Surrogate-model predictions

monoclinic HfO2, Se on the O site next to a Cu_i interstitial
functional: surrogate HSE06
pair binding energy (Se_O(0) + Cu_i(+1) → Se_O–Cu_i(+1)): 0.66 eV

crystalline InGaZnO4, with Ga and Zn ordered in rows, complex of Si on the Ga site and a V_In vacancy
functional: ML-HSE06
pair binding energy (Si_Ga(+1) + v_In(-2) → Si_Ga–v_In(-1)): 0.86 eV